# Surrogate-model predictions

TaIr on 6H-SiC(0001) by ML-r2SCAN → interface energy 1.26 J/m²
niobium-tin contact on cadmium telluride (001) by ML-r2SCAN → interface energy 0.75 J/m²
PdSn on CdS(10-10) by ML-r2SCAN → interface energy 0.90 J/m²
Ag3Sb contact on 4H-SiC(0001) by ML-r2SCAN → interface energy 1.80 J/m²